Machine-learned estimates follow: all values approximate what the named method would give, and none is a calculation or measurement. Some random noise has been added.

This section concerns the chlorine interstitial at the boundary between Si (110) and a film of Ca5Ge3 (remark: an idealized interface), whose segregation energy per atom (most stable interface position minus a position inside the semiconductor) in ML-DFT-r2SCAN is -6.65 eV.
For reference, the ML-DFT-r2SCAN interface segregation energy for nitrogen on the Si sublattice at the interface between Ni3Ge and Si (110) (remark: an idealized interface) is -2.6 eV.
Property: work of separation (relaxed separated slabs minus the joined interface, per unit area, with the impurity on its preferred side); system: the Sn (100)-on-Pd2Si (10-11) interface carrying 5.5 atoms of boron per square nanometre (remark: this method has passed no lab check, and failed one on pairs that react); ML-r²SCAN+rVV10 value: 1.2 J/m².
For the work of separation (relaxed, with the impurity staying on whichever surface gives the lower energy) for the Pt (111)-on-LiNbO3 (11-20) interface carrying 2.4e14 fluorine atoms per square centimetre (remark: not checked against measurements), the ML-DFT-r2SCAN value is 0.81 J/m².
With the ML-DFT-HSE06 functional, the binding energy (positive if they attract) (between neutral defects) for As on Si's site next to Cr on Si's site in zinc-blende SiGe (F-43m, an ordered alloy) works out to 1.75 eV.
Q: What is the ML-DFT-HSE06 complex binding energy for neutral pair from neutral constituents (positive means attraction) for a Ti–Zr defect pair (Ti_i–Zr_Si) in diamond cubic silicon? A: about 1.0 eV.
Within ML-DFT-r2SCAN, the segregation energy (dopant energy at the best interface site minus that inside the semiconductor) for a single boron interstitial where ScPd3 (relaxed from COD 1523568) meets Si (001) (remark: an idealized interface) comes to about -2.3 eV.
Within the ML-DFT-HSE06 approximation, the pair binding energy (energy cost of separating the pair) for neutral pair from neutral constituents for Mg on Si's site next to Na on Ge's site in zinc-blende SiGe (F-43m, an ordered alloy) takes the value 2.0 eV.
The ML-DFT-r2SCAN result for the work of separation (relaxed, with the impurity staying on whichever surface gives the lower energy) of Sn (100) on LaOBr (001) with sulfur at an areal density of 9.7 nm^-2 where the two meet (remark: not checked against measurements) is about 0.09 J/m².
This section concerns amorphous TiZrO4 on Ge (001) with magnesium on a host lattice site at the interface (remark: an idealized interface; a learned potential made the glass), whose interface segregation energy (lowest-energy interface site minus semiconductor bulk site) in ML-DFT-r2SCAN is about -2.8 eV.
The ML-r²SCAN+rVV10 number for the relaxed separation work of the Ni (111)-on-N-terminated Ta2N (-12-11) interface carrying 3.9e14 atoms/cm² of sulfur (remark: this method has passed no lab check, and failed one on pairs that react) is 2.13 J/m².
